OMg2In2 in I4/mmm, tetragonal / ML-r²SCAN / product of resistivity and mean free path: 15.8 ×10⁻¹⁶ Ω m²
AgGaGeO4 in Aem2, orthorhombic / ML-r²SCAN / conduction-band polaron binding energy: 88 meV
Ba7SrTi8O24 in I4mm, tetragonal, Co_Ti center / ML-r2SCAN, against HSE06's band edges / energy separation between the deepest defect level and the nearest band edge: 1.07 eV
La3Si5 in R-3m, rhombohedral / ML-r²SCAN / total magnetic moment per atom: 0.000 μB/atom
Tl2Mg3Cl8 in C2/m / ML-r2SCAN+rVV10 shifted to the HSE06 gap / energy at which direct absorption first reaches 1 per micrometre: 5.37 eV
MgHfZn in Fmm2, orthorhombic / ML-r²SCAN / predicted E_gap with SO coupling: 0.00 eV
Pd9Ge2Sn in P4/mmm, tetragonal / ML-r²SCAN / cohesive energy with SOC: 4.37 eV per atom
R-3m Ge4As2Te7(0001) on C2/c SrSiO3(100), fit 2 / ML-r2SCAN+rVV10 / shortest distance across the interface: 2.81 Å
Fe(110) on NaCl(001) (rock salt structure) / ML-r2SCAN+rVV10 (remark: this method failed a lab check) / metal–substrate work of adhesion Wa (not exceeding 2σ_metal): 0.454 J/m2
KHg2YS4 in I222 / ML-r2SCAN+SOC / magnitude of the conduction-band spin splitting: 0.2 meV
SmTi4Ag in F-43m, cubic / ML-r²SCAN / visible transmittance T_vis at a film thickness of 10 nm: 23.0 %
Cu(111) on SnO2(110) / ML-r2SCAN+rVV10 / vertical distance across the interface: 1.57 Å